Estimated by a model fitted to DFT

With ML-estimated r²SCAN+rVV10, we obtain for Ibam V6Si5(011) on I4/mcm W2B(101) a work of separation of 4.7 J/m².
Calculations on orthorhombic CoB(001) on top of hexagonal BN(0001) with ML-estimated r²SCAN+rVV10 (remark: this method failed a lab check: work of separation) yield a work of separation of 0.5 J/m².
Calculations on fcc Cu(111) on top of trigonal GaPO4(0001) with ML-estimated r²SCAN+rVV10 (remark: this method failed a lab check: work of separation) yield a work of separation of 1.5 J/m².
Calculations on R-3m CuAlO2(01-12) on F-43m InP(110) with ML-estimated r²SCAN+rVV10 yield a work of separation of 0.8 J/m².
With ML-estimated r²SCAN+rVV10, we obtain for Cmmm Nb5B6(010) on P4/mmm TaRu(101) a work of separation of 4.5 J/m².
With ML-estimated r²SCAN+rVV10, we obtain for Fd-3m LuIr2(110) on Cmcm CaTi2O4(001) a work of separation of 2.2 J/m².
With ML-estimated r²SCAN+rVV10, we obtain for hexagonal Mg(0001) on top of tetragonal Ga2Te5(101) (remark: this method failed a lab check: work of separation) a work of separation of 0.9 J/m².
With ML-estimated r²SCAN+rVV10, we obtain for TiO2(101) (P42/mnm) on top of tetragonal AgAlSe2(101) a work of separation of 0.8 J/m².
With ML-estimated r²SCAN+rVV10, we obtain for Pmmn Ag3Sn(001) on P-6m2 WC(11-20) a work of separation of 2.4 J/m².
With ML-estimated r²SCAN+rVV10, we obtain for Pm-3m TmAu(100) on Pm-3m Sr3BiN(110) (remark: this method failed a lab check: work of separation) a work of separation of 1.2 J/m².
Calculations on orthorhombic Cr3C2(001) on top of tetragonal CdGeAs2(101) with ML-estimated r²SCAN+rVV10 (remark: this method failed a lab check: work of separation) yield a work of separation of 2.3 J/m².
With ML-estimated r²SCAN+rVV10, we obtain for the Au(111)/TaN-terminated Ta2N(11−21) interface (remark: this method has passed no lab check, and failed one on pairs that react) a work of separation of 3.1 J/m².
Calculations on orthorhombic Fe3C(010) on top of γ′-Cu3Al(100) with ML-estimated r²SCAN+rVV10 yield a work of separation of 3.7 J/m².
Calculations on R-3m PtCoO2(0001) on P42/mnm TaO2(100) with ML-estimated r²SCAN+rVV10 yield a work of separation of 3.9 J/m².
With ML-estimated r²SCAN+rVV10, we obtain for TiSi2(111) (Fddd) on top of tetragonal AgAlSe2(101) (remark: this method failed a lab check: work of separation) a work of separation of 1 J/m².
With ML-estimated r²SCAN+rVV10, we obtain for C2/m TiO(001) on Fm-3m Al(100) a work of separation of 1.8 J/m².